NiP₄O₁₂ (#15) / ML-r2SCAN+U / mean electron mass 8.2 m_e
FeSF (Imma) / ML-r2SCAN+U / mean electron mass 2.13 m_e